# Surrogate-model predictions for materials that may not exist (not first-principles results)

1. Y8MnNd4Sc2NiO24 (Cc): ML-HSE06 hybrid DFT (remark: 4f levels left out) predicted band gap including spin-orbit coupling 3.09 eV
2. Be3ZnPb2S6 (Cmc21, No. 36): ML-r2SCAN meta-GGA magnetization M 0.000 μ_B/atom
3. Cu8P (I4/mmm): ML-r2SCAN meta-GGA fraction of daylight transmitted by a 10-nm-thick film 33.6 %
4. ordered Hf0.875Zr0.125Si2Ni (Cmcm, No. 63): ML-r2SCAN meta-GGA imaginary permittivity ε″ at 633 nm 23.2